- In0.875Al0.125As–MgSe heterointerface grown on In0.375Al0.625As(001): ML-HSE06 + SOC (remark: this method failed a lab check) CBM of MgSe relative to In0.875Al0.125As 0.96 eV
- In0.75Ga0.25As0.8125Sb0.1875–GaAs0.25Sb0.75 heterointerface grown on In0.8125Al0.1875As(001): ML-HSE06 + SOC (remark: this method failed a lab check) CBM of GaAs0.25Sb0.75 relative to In0.75Ga0.25As0.8125Sb0.1875 0.61 eV
- InAs/GaAs0.875Sb0.125 on InAs(001): ML-HSE06 + SOC (remark: this method failed a lab check) CBM of GaAs0.875Sb0.125 relative to InAs 0.18 eV
- GaAs0.8125P0.1875–Al0.5625Ga0.4375As heterointerface grown on InP(001): ML-HSE06 + SOC (remark: this method failed a lab check) CBM of Al0.5625Ga0.4375As relative to GaAs0.8125P0.1875 0.41 eV